# Estimates from a network trained on simulations for materials that may not exist

When orthorhombic Nb18Ag19 (Pmm2) is calculated with ML-DFT-r2SCAN, the total magnetic moment per atom is 0.000 μB/atom.
When orthorhombic CaMgPtIn (Cmc2_1) is calculated with ML-DFT-r2SCAN, the total magnetic moment per atom is 0.000 μB/atom.
When triclinic Th2B2O7 (P-1) is calculated with ML-DFT-HSE06, the total magnetic moment per atom is 0.000 μB/atom.
We ran ML-DFT-r2SCAN on monoclinic YBiO3 (C2/m) and found that its total magnetic moment per atom is 0.000 μB/atom.